# Approximate values from a learned model for possibly hypothetical materials (not first-principles results)

1. BiCuO3 (R3), at 300 K: ML-r²SCAN+U frequency ω at which the normalized cumulative κ_L reaches 50% 41 cm^-1
2. Ca2Nb2O7 (Cmc21), at 300 K: ML-r2SCAN meta-GGA frequency ω at which the normalized cumulative κ_L reaches 50% 71 cm^-1
3. K2SnC3O9 (No. 2), 300 K: ML-r2SCAN meta-GGA frequency ω at which the normalized cumulative κ_L reaches 50% 43 cm^-1
4. Li4UO5 (No. 87), 300 K: ML-r2SCAN meta-GGA frequency ω at which the normalized cumulative κ_L reaches 50% 61 cm^-1